- KLi2YSi6O15 (space group Imma), O vacancy, in the growth that favours it most: ML-r2SCAN with HSE06 band edges (remark: further charges may be stable) defect formation energy with EF halfway between the VBM and CBM 1.02 eV
- trigonal AlSiP (space group P3m1), O replacing P, at the allowed chemical potentials that minimize its formation energy: ML-r2SCAN with HSE06 band edges (remark: further charges may be stable) defect formation energy with EF halfway between the VBM and CBM 2.28 eV
- RbGe3As3 (space group Pnma), O on As's site, in the growth that favours it most: ML-r2SCAN+rVV10 with HSE06 band edges (remark: further charges may be stable) defect formation energy with EF halfway between the VBM and CBM 1.83 eV
- BaNbSbO6 (space group P-31c), La on Ba's site, in the growth that favours it most: ML-r2SCAN with HSE06 band edges (remark: further charges may be stable) defect formation energy with EF halfway between the VBM and CBM -0.75 eV
- monoclinic MgSO4·H2O (space group C2/c), Pm replacing O, at the allowed chemical potentials that minimize its formation energy: ML-r2SCAN with HSE06 band edges (remark: further charges may be stable) defect formation energy with EF halfway between the VBM and CBM 6.17 eV
- tetragonal InAlAs2 (space group P-4m2), Cr replacing In: an ML model of the study of a defect (r2SCAN+rVV10, against HSE06's band edges) (remark: further charges may be stable) defect formation energy (DFE) with EF at the center of the band gap, under defect-favoring growth conditions 1.32 eV
- monoclinic PaTiO4 (space group P2/c), O self-interstitial, at the allowed chemical potentials that minimize its formation energy: ML-r2SCAN with HSE06 band edges (remark: further charges may be stable) defect formation energy with EF halfway between the VBM and CBM 1.15 eV
- orthorhombic SnGe3O8 (space group Immm), Sn self-interstitial, at the allowed chemical potentials that minimize its formation energy: ML-r2SCAN with HSE06 band edges (remark: further charges may be stable) defect formation energy with EF halfway between the VBM and CBM 2.16 eV
- ZrZn3Mo2N6 (space group Aea2), La on Zr's site, in the growth that favours it most: ML-r2SCAN with HSE06 band edges (remark: further charges may be stable) defect formation energy with EF halfway between the VBM and CBM 1.87 eV
- AgCd2AlS4 (space group I-42m), N on S's site, in the growth that favours it most: ML-r2SCAN with HSE06 band edges (remark: further charges may be stable) defect formation energy with EF halfway between the VBM and CBM 3.25 eV
- monoclinic AsTe2 (space group C2), C replacing Te: an ML model of the study of a defect (r2SCAN, against HSE06's band edges) (remark: further charges may be stable) defect formation energy (DFE) with EF at the center of the band gap, under defect-favoring growth conditions 3.46 eV
- monoclinic Y2OS2 (space group P21/c), Mg replacing Y, at the allowed chemical potentials that minimize its formation energy: ML-r2SCAN with HSE06 band edges (remark: further charges may be stable) defect formation energy with EF halfway between the VBM and CBM 0.49 eV
- In3GaSb4 (space group I-42m), interstitial Al: an ML model of the study of a defect (r2SCAN+rVV10, against HSE06's band edges) (remark: further charges may be stable) defect formation energy (DFE) with EF at the center of the band gap, under defect-favoring growth conditions 1.85 eV
- cubic N (space group Fd-3m), N self-interstitial, at the allowed chemical potentials that minimize its formation energy: ML-r2SCAN with HSE06 band edges (remark: further charges may be stable) defect formation energy with EF halfway between the VBM and CBM 5.56 eV
- triclinic LiCdAlSe3 (space group P1), interstitial H atom: an ML model of the study of a defect (r2SCAN, against HSE06's band edges) (remark: further charges may be stable) defect formation energy (DFE) with EF at the center of the band gap, under defect-favoring growth conditions 1.72 eV
- BaAgScSe3 (space group P21/m), Ba on Sc's site, in the growth that favours it most: ML-r2SCAN+rVV10 with HSE06 band edges (remark: further charges may be stable) defect formation energy with EF halfway between the VBM and CBM 1.36 eV